To the reader: each result here is what a machine-learned model estimates the named functional would give, not a calculation or measurement. Some random noise has been added.

With surrogate HSE06 hybrid DFT, the E_bind for neutral defects (positive means attraction) for P replacing N paired with Nb at an interstitial site in h-boron nitride is 1.0 eV.
We report the surrogate r2SCAN meta-GGA work of adhesion (energy per area to part the interface into relaxed surfaces, leaving the impurity where the energy is lower) for Y(0001) bonded to YF$_3$(010) with 8.1e14 atoms/cm² of nitrogen in between (remark: not checked against measurements) as 1.4 J/m2.
For the In_Ge substitutional defect at the junction of Mo$_3$Ge and Ge(111) (remark: an idealized interface), the bulk-to-interface segregation energy expected from surrogate r2SCAN meta-GGA is about -0.8 eV.
Surrogate r2SCAN meta-GGA | the vanadium interstitial at the boundary between Ge(110) and a film of TiNi$_2$Ga (remark: an idealized interface) | interfacial dopant segregation energy | about -2.7 eV
System: Mg on Si's site next to Sr on N's site in Si2N2O (Cmc21); functional: surrogate HSE06 hybrid DFT; E_bind for neutral pair from neutral constituents (energy cost of separating the pair): 4.2 eV.
Our surrogate HSE06 hybrid DFT estimate of the association energy for neutral pair from neutral constituents (positive if bound) for a H–Bi defect pair (HGe–BiGe) in Ge is 1.8 eV.
